Estimates for ideal, clean interfaces

Ag2F(10-10) [P-3m1] grown on Al(100) [Fm-3m] by estimated r2SCAN+rVV10 => ideal work of separation (W_sep) 2.4 J/m^2
Ru(10-10) [P6_3/mmc] grown on RbPrSe2(0001) [R-3m] by estimated r2SCAN+rVV10 (remark: this method failed a lab check: work of separation) => ideal work of separation (W_sep) 0.6 J/m^2
Cd(10-10) [P6_3/mmc] grown on Hf(10-10) [P6_3/mmc] by estimated r2SCAN+rVV10 => ideal work of separation (W_sep) 2.7 J/m^2
I4/mcm Hf2Si(101) on I4/mcm Co2B(211) by estimated r2SCAN+rVV10 => ideal work of separation (W_sep) 4.2 J/m^2
BaMoO3(110) [Pm-3m] grown on TiSi2(021) [Cmcm] by estimated r2SCAN+rVV10 => ideal work of separation (W_sep) 1.4 J/m^2
MgPd(110) [Pm-3m] grown on SiSe2(110) [Ibam] by estimated r2SCAN+rVV10 (remark: this method failed a lab check: work of separation) => ideal work of separation (W_sep) 0.5 J/m^2
Nb(111) [Im-3m] grown on SrHg(111) [Pm-3m] by estimated r2SCAN+rVV10 => ideal work of separation (W_sep) 2.1 J/m^2
P6/mmm TaB2(10-12) on Immm CsS(011) by estimated r2SCAN+rVV10 (remark: this method failed a lab check: work of separation) => ideal work of separation (W_sep) 1.4 J/m^2
ZnS(110) [F-43m] grown on MnPS3(001) [C2/m] by estimated r2SCAN+rVV10 => ideal work of separation (W_sep) 0.2 J/m^2
Co(10-11) [P6_3/mmc] grown on Be(10-11) [P6_3/mmc] by estimated r2SCAN+rVV10 => ideal work of separation (W_sep) 4.7 J/m^2
WSe2(0001) [P6_3/mmc] grown on CuAlO2(10-10) [P6_3/mmc] by estimated r2SCAN+rVV10 => ideal work of separation (W_sep) 0.3 J/m^2
NbP(101) [I4_1md] grown on Mo(100) [Im-3m] by estimated r2SCAN+rVV10 => ideal work of separation (W_sep) 4.7 J/m^2
Hf(0001) deposited on CuAl2-structured Ni2B(101) by estimated r2SCAN+rVV10 (remark: this method has passed no lab check, and failed one on pairs that react) => separation work 4.9 J/m^2
Zr(0001) deposited on TaN-terminated ε-Fe2N-structured Ta2N(11−21) by estimated r2SCAN+rVV10 (remark: this method has passed no lab check, and failed one on pairs that react) => separation work 4.4 J/m^2
MnTe(10-12) [P6_3/mmc] grown on PbBr2(001) [Pnma] by estimated r2SCAN+rVV10 => ideal work of separation (W_sep) 0.4 J/m^2
P63/mmc Pt2Si3(0001) on P63/mmc Mg(10-10) by estimated r2SCAN+rVV10 => ideal work of separation (W_sep) 2.3 J/m^2
I4/mmm Ba2ZnN2(001) on Fm-3m Ba2MgWO6(100) by estimated r2SCAN+rVV10 => ideal work of separation (W_sep) 3 J/m^2
FeB(210) [Pnma] grown on ThN(100) [Fm-3m] by estimated r2SCAN+rVV10 => ideal work of separation (W_sep) 2.5 J/m^2
Tc(0001) [P6_3/mmc] grown on Ca2Al2O5(010) [Ima2] by estimated r2SCAN+rVV10 (remark: this method failed a lab check: work of separation) => ideal work of separation (W_sep) 1.7 J/m^2
Pb(100) [Fm-3m] grown on FeAs2(010) [Pnnm] by estimated r2SCAN+rVV10 (remark: this method failed a lab check: work of separation) => ideal work of separation (W_sep) 1 J/m^2
Pd2B(101) [Pnnm] grown on SrCu2O2(100) [I4_1/amd] by estimated r2SCAN+rVV10 (remark: this method failed a lab check: work of separation) => ideal work of separation (W_sep) 1.7 J/m^2
K(110) deposited on bismite-structured Bi2O3(−101) by estimated r2SCAN+rVV10 (remark: this method failed a lab check: a work of adhesion's change between two substrates) => separation work 0.7 J/m^2
ZrH2(101) [I4/mmm] grown on LaCuO3(01-12) [R-3c] by estimated r2SCAN+rVV10 => ideal work of separation (W_sep) 6.4 J/m^2
ScTe(10-10) [P6_3/mmc] grown on Bi2Se3(0001) [R-3m] by estimated r2SCAN+rVV10 (remark: this method failed a lab check: work of separation) => ideal work of separation (W_sep) 0.3 J/m^2